Crystal	Space group	Case	Theory	Remark	Result
Sc3TaPd4	P4/mmm	(100) surface	ML-r²SCAN	-	electron work function 3.92 eV
tin(100) in contact with rutile-structured germanium dioxide (110)	-	-	ML-r2SCAN+rVV10 with HSE06 band edges	-	φ$_{Bn}$ 0.53 eV
CoZnSr$_{3}$O$_{6}$	C2/c	strontium–zinc anti-site defect pair, charge: 0	ML-r2SCAN+U	-	swap energy ΔE$_{swap}$ for two nearby atoms 2.43 eV
In$_{0.375}$Ga$_{0.625}$As$_{0.375}$Sb$_{0.625}$–zinc telluride heterointerface, strained to InAs (001)	-	-	ML-HSE06 + SOC	this method failed a lab check	conduction-band offset (second layer minus the first layer) 1.07 eV